According to ML-LDA, the (100) face of Ta3Ir (Pm-3n) has a vacuum work function of 4.56 eV. At the ML-r2SCAN and r2SCAN+rVV10 level, Ba5SrTl6O15 (R-3c) shows a static dielectric constant of 24.6.